Estimates, from a fitted model

Table. ML-estimated elastic constant c12 [GPa].
Li18FeCl3O21 = 39.6
Fe0.76Mn0.24 = 110
La6NiGa2 [P-62m] = 34.1
OAl3 = 70
NaCdF3 = 39.3
Ta0.78W0.22 [Im-3m] = 170
In0.192Ga0.048Cu0.6Sn0.16 = 73
Ag0.8I0.2Cl = 25.0
NbRuP = 195
Ag0.94Rb0.06 = 64
MnNi2I6 = 18.9
La1.2Sr2.7Fe0.05Ru0.95O7.31 = 98
Ce3In0.9Mo0.1O0.87 = 39.9
Al2CrAs2Cl15 = 5.0
Rb4TiPt2Br16 = 10.2
TeS = 8.6
Al3Gd = 45.9
Ba2TiO3F2 = 62
YFe2B2Ga = 93
PdNaF3 = 46.3
Tb0.25Sm0.75 = 25.8
AlNO4 = 15.8
DyNi2B2O = 124
Ag0.99Au0.01 = 92
Cu3Al2(GeSe4)3 = 29.5
Pt0.61V0.39 [Im-3m] = 148
Li2PtCl6 = 17.4
Cs2Na3Ni2I9 = 8.3
ordered Cs0.5Rb0.5Cl = 7.9
Ru0.5Pd0.5 = 178
Ba3Gd6Ti8O28 = 118
SiTe3O8 = 13.2